Machine-learning estimates for materials that may not exist (not first-principles results):

ML-r2SCAN+rVV10 with HSE06 band edges gives K(110) on LiAlO2(100) (γ-LiAlO2 structure) a barrier height Φ_Bn of 0.70 eV. ML-r2SCAN+rVV10 with HSE06 band edges predicts that the Ru(0001)–BaF2(111) interface has a barrier height Φ_Bn of 3.39 eV. ML-r2SCAN+rVV10 with HSE06 band edges gives Na(110) on Li3PO4(010) (lithiophosphate structure) a barrier height Φ_Bn of 2.73 eV. ML-r2SCAN+rVV10 with HSE06 band edges predicts that TiN(001) on ZrSiO4(100) (zircon structure) has a barrier height Φ_Bn of 1.19 eV.